Approximate values from a learned model for known or invented materials (not first-principles results)

PaTiTe (I4/mmm)
functional: ML-r²SCAN
spectral reflectance R(λ) at 633 nm: 51.5 %